# Neural-network predictions for known or invented materials

When the (0001) surface of Ag3Mn3S8 (R-3m) is calculated with ML-RPBE, the energy of hydrogen adsorption with the revised Perdew–Burke–Ernzerhof (RPBE) functional is -0.1 eV.
We ran an ML model of the study of adsorption in HSE06+D4 (starting from r2SCAN+rVV10's structures) on the (010) surface of RbLiThTe3 (Cmcm) and found that its CO adsorption energy (HSE06+D4) is -0.3 eV.
When the (001) surface of LaIr2GaGe (P4/nmm) is calculated with ML-RPBE, the energy of hydrogen adsorption with the revised Perdew–Burke–Ernzerhof (RPBE) functional is -0.4 eV.
We ran ML-RPBE on the (0001) surface of Bi4S3O3 (R-3) and found that its energy of oxygen adsorption with the revised Perdew–Burke–Ernzerhof (RPBE) functional is 2.1 eV.
When the (110) surface of Ra5N3 (C2/m) is calculated with ML-RPBE, the energy of hydrogen adsorption with the revised Perdew–Burke–Ernzerhof (RPBE) functional is -0.7 eV.
We ran an ML model of the study of adsorption in HSE06+D4 (starting from r2SCAN's structures) on the (112) surface of TmTa4FeO13 (Pc) and found that its OH adsorption energy (HSE06+D4) is 1.0 eV.
When the (0001) surface of Ca4Si3Al5 (P63/mmc) is calculated with an ML model of the study of adsorption in HSE06 (starting from r2SCAN's structures), the Ead of H using HSE06 is -0.5 eV.
We ran ML-RPBE on the (111) surface of Ca3Ga2Ge3 (Cmcm) and found that its energy of hydrogen adsorption with the revised Perdew–Burke–Ernzerhof (RPBE) functional is -0.2 eV.
When the (112) surface of CaUSiO6 (P42/m) is calculated with an ML model of the study of adsorption in HSE06+D4 (starting from r2SCAN's structures), the HSE06-D4 Ead of H is -0.7 eV.
When the (001) surface of Sr2IrN (P4/mmm) is calculated with ML-r2SCAN, the fluorine adsorption energy calculated with the r²SCAN functional is -2.9 eV.
When the (001) surface of ThTiTe4 (P2/m) is calculated with ML-RPBE, the energy of oxygen adsorption with the revised Perdew–Burke–Ernzerhof (RPBE) functional is 0.7 eV.
We ran ML-RPBE on the (111) surface of La3O2Se2 (C2/m) and found that its energy of chlorine adsorption with the revised Perdew–Burke–Ernzerhof (RPBE) functional is -2.5 eV.
When the (001) surface of HfCuGe (Pnma) is calculated with ML-RPBE, the RPBE adsorption energy of OH is -1.5 eV.
When the (01-11) surface of YScAg2Ge2 (P3m1) is calculated with ML-r2SCAN, the carbon adsorption energy calculated with the r²SCAN functional is 2.6 eV.
When the (111) surface of Ga4As3P (P-43m) is calculated with an ML model of the study of adsorption in HSE06 (starting from r2SCAN+rVV10's structures), the COOH adsorption energy (HSE06) is -0.4 eV.
We ran an ML model of the study of adsorption in HSE06 (starting from r2SCAN's structures) on the (010) surface of Mn14FeGa (Cmmm) and found that its NH3 adsorption energy (HSE06) is -0.9 eV.
We ran an ML model of the study of adsorption in HSE06 (starting from r2SCAN's structures) on the (11-2) surface of MgHfAu4 (C2/m) and found that its Ead of S using HSE06 is -1.5 eV.
When the (001) surface of SrAl2Bi2Te7 (Pnma) is calculated with an ML model of the study of adsorption in HSE06+D4 (starting from r2SCAN's structures), the CO adsorption energy (HSE06+D4) is -0.3 eV.
We ran ML-RPBE on the (10-12) surface of Zr3HfO2 (P-3m1) and found that its energy of nitrogen adsorption with the revised Perdew–Burke–Ernzerhof (RPBE) functional is -3.0 eV.
When the (1110) surface of LaRuOsSi2 (I-4m2) is calculated with ML-RPBE, the energy of oxygen adsorption with the revised Perdew–Burke–Ernzerhof (RPBE) functional is -1.2 eV.
When the (11-2) surface of Sr8NiAu2 (C2/m) is calculated with an ML model of the study of adsorption in HSE06+D4 (starting from r2SCAN's structures), the HSE06-D4 Ead of H is -0.8 eV.
When the (001) surface of Nb4S5 (I4/m) is calculated with ML-RPBE, the energy of hydrogen adsorption with the revised Perdew–Burke–Ernzerhof (RPBE) functional is 0.1 eV.
When the (331) surface of Ni2NbGa (Fm-3m) is calculated with ML-RPBE, the RPBE adsorption energy of OH is -1.0 eV.
We ran an ML model of the study of adsorption in HSE06 (starting from r2SCAN+rVV10's structures) on the (51-1) surface of Pt8Al2Ge (C2/m) and found that its CO adsorption energy (HSE06) is -1.9 eV.
When the (11-20) surface of Ti3Se4 (P63/m) is calculated with ML-r2SCAN, the hydrogen adsorption energy calculated with the r²SCAN functional is -0.5 eV.
We ran ML-r2SCAN on the (101) surface of TiCoIrGa (I-4m2) and found that its r2SCAN Ead(CO) is -2.2 eV.
We ran an ML model of the study of adsorption in HSE06+D4 (starting from r2SCAN's structures) on the (112) surface of TiNbC2 (P4/mmm) and found that its OH adsorption energy (HSE06+D4) is -0.4 eV.
We ran ML-RPBE on the (101) surface of Mg17BiV11 (Cm) and found that its energy of nitrogen adsorption with the revised Perdew–Burke–Ernzerhof (RPBE) functional is -1.5 eV.
We ran ML-BEEF-vdW, on RPBE's structures on the (110) surface of Ta6Nb2Mo9Pt4 (P4/mmm) and found that its adsorption energy ΔE_H calculated with the BEEF-vdW functional is -0.8 eV.
When the (0001) surface of Li7SbO6 (R3) is calculated with ML-RPBE, the energy of carbon adsorption with the revised Perdew–Burke–Ernzerhof (RPBE) functional is 4.8 eV.
We ran ML-RPBE on the (201) surface of Hf2Mo2N3 (Cmmm) and found that its energy of nitrogen adsorption with the revised Perdew–Burke–Ernzerhof (RPBE) functional is -1.3 eV.
When the (010) surface of Ag2NbO3 (P-1) is calculated with ML-r2SCAN, the oxygen adsorption energy calculated with the r²SCAN functional is 1.6 eV.